Output of a DFT surrogate for possibly hypothetical materials (not first-principles results)

HfSc6TlZn2Ga [Pmma, #51] | ML-r2SCAN meta-GGA | resistivity times mean free path along worst axis: 57 ×10⁻¹⁶ Ω m²
YbGdLu4Mn4O16 [Cm, #8] | ML-r2SCAN meta-GGA | largest spin moment within a sphere: 6.55 μB